These calculated values have been blurred a little, so none is exact

{"compound": "rhombohedral LaAlO3", "system": "single Sr atom replacing La and Hf occupying one Al site on neighbouring sites", "method": "approximate HSE06", "transition level for +1/0 relative to the VBM [eV]": 0.01}
{"compound": "monoclinic HfO2", "system": "C on O's site next to La on Hf's site", "method": "approximate HSE06", "energy of the +3/+2 transition above the valence band top [eV]": 2.63}
{"compound": "4H-SiC", "system": "complex of fluorine at a carbon site and a F_i interstitial", "method": "approximate HSE06", "remark": "at or just beyond a band edge in HSE06", "transition level above valence band (0/-1) [eV]": 3.59}
{"compound": "Hf0.5Zr0.5O2 in hafnia's polar orthorhombic form, with Hf and Zr in alternate (001) planes", "system": "F on O's site next to Ti on Hf's site", "method": "approximate HSE06", "(+1/0) level measured from the valence band maximum [eV]": 3.66}
{"compound": "alpha-Al2O3", "system": "Hf on Al's site next to interstitial O", "method": "approximate HSE06", "transition level above valence band (+1/-1) [eV]": 3.75}
{"compound": "hexagonal GaN", "system": "nearest-neighbour configuration of a vacant N site and the O-on-N substitution", "method": "approximate HSE06", "transition level above valence band (+4/+2) [eV]": 0.07}
{"compound": "orthorhombic Si2N2O", "system": "F replacing an O atom", "method": "approximate HSE06", "+1/-1 ionization level above the VBM [eV]": 3.94}
{"compound": "zinc-blende GaAs", "system": "Cu at a Ga site paired with a V_As vacancy", "method": "approximate HSE06", "transition level above valence band (+1/-1) [eV]": 0.39}